tetragonal cadmium orthogermanate [I4/mmm] | ML-r²SCAN | hole effective mass along the c axis: 1.98 mₑ
monoclinic K3Sc4AgTe8 [Cc] | ML-r2SCAN+rVV10 | hole effective mass along the c axis: 1.08 mₑ
Cs3AsSe4 [Pnma] | ML-r2SCAN+rVV10 | hole effective mass along the c axis: 8.1 mₑ
orthorhombic Mn3OBr5 [Cmc21] | ML-r2SCAN+U | hole effective mass along the c axis: 4.4 mₑ
Sr(VO)2(AuO4)2 [Fdd2] | ML-r2SCAN+U | hole effective mass along the c axis: 7.2 mₑ
CaTa2N4 [Cmmm] | ML-r²SCAN | hole effective mass along the c axis: 0.50 mₑ
orthorhombic strontium selenite [Pnma] | ML-r²SCAN | hole effective mass along the c axis: 2.74 mₑ
LaAuSnTe3 [Cmcm] | ML-r2SCAN+rVV10 | hole effective mass along the c axis: 0.75 mₑ
SrBiO3 [R3] | ML-r²SCAN | hole effective mass along the c axis: 8.3 mₑ
tetragonal ordered Cs2S0.5Se0.5 [P4/mmm] | ML-r2SCAN+rVV10 | hole effective mass along the c axis: 3.8 mₑ
Na2Ni(NO3)4 [P21/c] | ML-r²SCAN | hole effective mass along the c axis: 10.1 mₑ
triclinic C7H14ClNO6 [P-1] | ML-r²SCAN | hole effective mass along the c axis: 7.9 mₑ
rhombohedral RbSb(SeO4)2 [R32] | ML-r²SCAN | hole effective mass along the c axis: 13.7 mₑ
trigonal HgWSbO6 [P-31c] | ML-r²SCAN | hole effective mass along the c axis: 1.55 mₑ
Cu2Sc2PbS6 [C2/m] | ML-r²SCAN | hole effective mass along the c axis: 1.03 mₑ
orthorhombic Na2PuF6 [Immm] | ML-r²SCAN | hole effective mass along the c axis: 13.1 mₑ
orthorhombic GeBPO5 [Pmmn] | ML-r²SCAN | hole effective mass along the c axis: 2.59 mₑ
trigonal YTiSbO6 [P-31c] | ML-r²SCAN | hole effective mass along the c axis: 3.5 mₑ
rhombohedral ordered Si0.5Ge0.5P [R-3] | ML-r2SCAN+rVV10 | hole effective mass along the c axis: 0.252 mₑ
orthorhombic Cs2MgBeP2 [Ibam] | ML-r2SCAN+rVV10 | hole effective mass along the c axis: 0.96 mₑ
orthorhombic PrZr2Cl11 [Ibam] | ML-r²SCAN | hole effective mass along the c axis: 5.4 mₑ
rhombohedral potassium hexafluorophosphate [R-3m] | ML-r²SCAN | hole effective mass along the c axis: 9.5 mₑ
Na3PO2S2 [Pbca] | ML-r²SCAN | hole effective mass along the c axis: 7.6 mₑ
Ag4MgF6 [P4/mnc] | ML-r²SCAN | hole effective mass along the c axis: 7.0 mₑ